ML-r²SCAN gives orthorhombic Ce-Ni-Cu compound Ce2Ni3Cu4 (Fmmm, orthorhombic) an ωp of 2.58 eV.
ML-r²SCAN predicts that cubic La-Au-Bi compound La12Au6Bi (Im-3, cubic) has an ωp of 1.75 eV.
ML-r²SCAN gives tetragonal Mn-Nb-V-Ru compound Mn3NbV3Ru (P4/mmm, tetragonal) an ωp of 3.84 eV.
ML-r²SCAN+rVV10 gives tetragonal copper nickel telluride (CuNiTe2) (P-4m2, tetragonal) an ωp of 4.33 eV.
ML-r²SCAN gives tetragonal scandium lanthanum silver silicide (ScLaAgSi3) (I-4m2, tetragonal) an ωp of 3.07 eV.
ML-r²SCAN gives orthorhombic Ni-Rh-Ga compound NiRh6Ga5 (Immm, orthorhombic) an ωp of 3.04 eV.
ML-r²SCAN predicts that monoclinic Zr-Ta-V-Fe compound Zr3TaV3Fe2 (C2/m, monoclinic) has an ωp of 2.46 eV.
ML-r²SCAN predicts that trigonal HfCu3Ge2C2 (P3m1, trigonal) has an ωp of 5.10 eV.